Task: estimate the ML-DFT-r2SCAN result for amorphous Fe89La11 (remark: a learned potential made the glass; the modulus is about 15% above a fully relaxed glass's).
Answer: modulus of elasticity in tension 97 GPa